At the ML-r2SCAN meta-GGA level, the Ru-Cu-In compound RuCuIn [P-62m] shows a TD of 297 K. At the ML-r2SCAN meta-GGA level, NbAl₃CoOsRu₄ [F-43m] shows a saturation magnetisation μ_0M_s of 0.014 T.